These calculated values have been blurred a little, so none is exact.

Estimated shift of the electron barrier for sample 2 of the contact of amorphous Ti0.33Si0.67 on silicon with Si replaced by In at plane 3, site 1 (4 Si neighbours) (approximate r2SCAN (Ansatz, on VASP's structure, k points: 4, spin orbit: False)): about 0.2 eV.
For reference, the approximate DFT (r2SCAN) upper bound on the migration barrier (in all three dimensions) for bromine interstitial migration in hexagonal BeO (P63mc, wurtzite, q=+1) is 2.3 eV.
The approximate hybrid DFT (HSE06) data give the binding energy (positive if they attract) (In_Si(0) + Fe_i(+1) → In_Si–Fe_i(+1)) for In on Si's site next to interstitial Fe in diamond cubic Si (Fd-3m) as 0.86 eV.
Question: For diffusion of the S_P-V_P complex in GaP (q=+2) (remark: The guest and the vacancy have formal charges of one sign, so they may repel, and be kept together only by the definition), what is the migration barrier (in all three dimensions) in approximate hybrid DFT (HSE06)? Answer: 2.61 eV.
In the case of the V_Si–H_i pair in 4H-SiC (P63mc) (remark: v_Si–H_i can rearrange into a lower defect; v_Si can rearrange into a lower defect), the binding energy (positive if they attract) (v_Si(-1) + H_i(+1) → v_Si–H_i(0)) from approximate hybrid DFT (HSE06) is about 3.89 eV.
For the N_O–Ta_Hf pair in ferroelectric orthorhombic HfO2, the transition level above valence band (+1/0) at the approximate PBE0 level of theory is 2.30 eV.
[approximate r2SCAN (Ansatz, unrelaxed)] The shift of the electron barrier for sample 12 of Si0.5Ge0.5 contacted by amorphous Ti0.50(Si,Ge)0.50 with the Si atom at site 2 of plane 3 (adjacent to 2 Ge and 2 Si) replaced by Ga is about 0.56 eV.
When the V_O–V_O pair in cubic Y2O3 is treated with approximate PBE0, the binding energy (positive if they attract) (v_O(0) + v_O(0) → v_O–v_O(0)) is -0.1 eV.
For Fm-3m Rb2Se(110) on P-4m2 Ga2AsP(100) [zincblende (110)], we find the approximate r2SCAN+rVV10 with HSE06 band edges conduction offset (film less substrate) to be about -0.56 eV.
Approximate r2SCAN+rVV10 with HSE06 band edges predicts the electron barrier from the lower sheet into the upper for a CF/InSe heterobilayer to be about -0.4 eV.
When oxygen occupying the phosphorus site at the boundary between the In0.5Al0.5P layer and the underlying In0.5Ga0.5P(001) (1.55·10¹⁴ at./cm²) is treated with approximate hybrid DFT (HSE06), the segregation energy (from the interior of In0.5Al0.5P) is about -0.1 eV.
Property: migration barrier (within the (0 0 1) plane); system: hafnium interstitial migration in hexagonal WS2 (P63/mmc, bulk 2H, q=0) (remark: In r2SCAN a form with the displaced host atom further from the guest, or the host further rearranged, lies up to 0.2 eV below the lowest compact form; If the spin changes on the way, to 2 unpaired electrons, the barrier in r2SCAN could be as low as 0.64 eV; If the spin changes on the way, to 2 unpaired electrons, the barrier in HSE06 could be as low as 0.69 eV); approximate hybrid DFT (HSE06) value: about 0.62 eV.
For the metastable transition level below conduction band (+1/0) of the Al_La–Zr_La pair in A-type La2O3, approximate hybrid DFT (HSE06) yields 0.5 eV.
The approximate HSE06+SOC prediction for the hole barrier from the first layer into the second of In0.75Ga0.25As/AlSb on GaSb(110) is -0.1 eV.
